Approximate values from a learned model.

With ML-r2SCAN+U, we obtain for FePtInO5 (Cc) (T/K = 300) a lattice contribution to thermal conductivity in the isotopically pure limit of 13.3 W/m-K.

With ML-r2SCAN, we obtain for MnPS3 (P42/mnm) (T/K = 300) a lattice contribution to thermal conductivity in the isotopically pure limit of 3.8 W/m-K.

With ML-r2SCAN+rVV10, we obtain for KSb2Cl7 (P-1) (T/K = 300) a lattice contribution to thermal conductivity in the isotopically pure limit of 0.40 W/m-K.

With ML-r2SCAN, we obtain for SrZnGa2S5 (P21) (at 300 K) a lattice contribution to thermal conductivity in the isotopically pure limit of 1.61 W/m-K.

Calculations on C12H12BrNO5 (P21) (temperature: 300) with ML-r2SCAN yield an isotopically pure average lattice thermal conductivity at 300 K (r2SCAN, BTE) of 1.11 W/m-K.

Calculations on Cs3InTe3 (C2/m) (T/K = 300) with ML-r2SCAN+rVV10 yield a lattice contribution to thermal conductivity in the isotopically pure limit of 0.294 W/m-K.

Calculations on Cs2KBP2 (C2/m) (T/K = 300) with ML-r2SCAN+rVV10 yield a lattice contribution to thermal conductivity in the isotopically pure limit of 0.51 W/m-K.

With ML-r2SCAN+rVV10, we obtain for Sr2Cu2HfSe5 (C2/m) (T/K = 300) a lattice contribution to thermal conductivity in the isotopically pure limit of 1.36 W/m-K.

Calculations on GeTcO4 (Im-3m) with ML-r2SCAN yield an isotopically pure average lattice thermal conductivity at 300 K (r2SCAN, BTE) of 34 W/m-K.

With ML-r2SCAN+rVV10, we obtain for Cd3Te2Se (Imm2) (temperature: 300) an isotopically pure average lattice thermal conductivity at 300 K (r2SCAN, BTE) of 3.8 W/m-K.

Calculations on TlInSe2 (P63/mmc) (temperature: 300) with ML-r2SCAN yield an isotopically pure average lattice thermal conductivity at 300 K (r2SCAN, BTE) of 0.92 W/m-K.

With ML-r2SCAN, we obtain for BaCaSn (Imma) (temperature: 300) an isotopically pure average lattice thermal conductivity at 300 K (r2SCAN, BTE) of 1.67 W/m-K.

Calculations on Hg2SiO4 (Pnma) with ML-r2SCAN yield an isotopically pure average lattice thermal conductivity at 300 K (r2SCAN, BTE) of 1.80 W/m-K.

Calculations on BaGe(SO4)2 (Pna21) (T/K = 300) with ML-r2SCAN+U yield a lattice contribution to thermal conductivity in the isotopically pure limit of 0.89 W/m-K.

With ML-r2SCAN+U, we obtain for GaScVF6 (I-4m2) (T/K = 300) a lattice contribution to thermal conductivity in the isotopically pure limit of 1.41 W/m-K.

With ML-r2SCAN, we obtain for Sr2MgS3 (C2/c) (temperature: 300) an isotopically pure average lattice thermal conductivity at 300 K (r2SCAN, BTE) of 1.66 W/m-K.

With ML-r2SCAN+rVV10, we obtain for SrSc2Al3Cu6Bi3Te16 (I-42m) (T/K = 300) a lattice contribution to thermal conductivity in the isotopically pure limit of 0.80 W/m-K.

Calculations on LiBe2AlS4 (P21/c) with ML-r2SCAN yield an isotopically pure average lattice thermal conductivity at 300 K (r2SCAN, BTE) of 18.9 W/m-K.

With ML-r2SCAN+rVV10, we obtain for K2BeSnSe4 (I-42m) (T/K = 300) a lattice contribution to thermal conductivity in the isotopically pure limit of 2.08 W/m-K.

With ML-r2SCAN+rVV10, we obtain for KInAl2SnP4 (P3m1) an isotopically pure average lattice thermal conductivity at 300 K (r2SCAN, BTE) of 9.5 W/m-K.

Calculations on Sr3Lu4O9 (R3) with ML-r2SCAN yield an isotopically pure average lattice thermal conductivity at 300 K (r2SCAN, BTE) of 3.4 W/m-K.

With ML-r2SCAN, we obtain for NiHgAsS3 (Cc) (T/K = 300) a lattice contribution to thermal conductivity in the isotopically pure limit of 0.71 W/m-K.

With ML-r2SCAN+rVV10, we obtain for MgI2 (P-3m1) (at 300 K) a lattice contribution to thermal conductivity in the isotopically pure limit of 2.73 W/m-K.

With ML-r2SCAN, we obtain for Ba3Hf2ZrO9 (P-3m1) an isotopically pure average lattice thermal conductivity at 300 K (r2SCAN, BTE) of 5.5 W/m-K.

With ML-r2SCAN, we obtain for Ca2Lu2Mg3O8 (F222) an isotopically pure average lattice thermal conductivity at 300 K (r2SCAN, BTE) of 5.4 W/m-K.

With ML-r2SCAN, we obtain for LuZnPO (R-3m) an isotopically pure average lattice thermal conductivity at 300 K (r2SCAN, BTE) of 6.7 W/m-K.

With ML-r2SCAN+rVV10, we obtain for ZnGa4Sb4Te (P1) an isotopically pure average lattice thermal conductivity at 300 K (r2SCAN, BTE) of 15.4 W/m-K.

With ML-r2SCAN, we obtain for LiAg2VS4 (Pmn21) an isotopically pure average lattice thermal conductivity at 300 K (r2SCAN, BTE) of 0.65 W/m-K.

Calculations on UZn2FeNiO8 (P-1) (T/K = 300) with ML-r2SCAN+U yield a lattice contribution to thermal conductivity in the isotopically pure limit of 4.7 W/m-K.

With ML-r2SCAN, we obtain for Sr5Al2P6 (Pbam) (T/K = 300) a lattice contribution to thermal conductivity in the isotopically pure limit of 3.7 W/m-K.

Calculations on Ba2Y2CuAg2Te4Au (P63mc) (T/K = 300) with ML-r2SCAN+rVV10 yield a lattice contribution to thermal conductivity in the isotopically pure limit of 0.73 W/m-K.

With ML-r2SCAN, we obtain for NaTl2Sc3F12 (R-3m) (T/K = 300) a lattice contribution to thermal conductivity in the isotopically pure limit of 0.95 W/m-K.